C18H24MgN2Au10 (P-1) was studied in ML-r2SCAN+rVV10, where its mean electron mass equals 0.63 electron masses.
La2GeO4(CO3) (#2) was studied in ML-r2SCAN meta-GGA, where its mean electron mass equals 8.2 electron masses.
Within ML-r2SCAN+rVV10, RbCeTeS (#186) is found to have a mean electron mass of 15.7 electron masses.
K5GaGe2 (#11) was studied in ML-r2SCAN meta-GGA, where its mean electron mass equals 0.30 electron masses.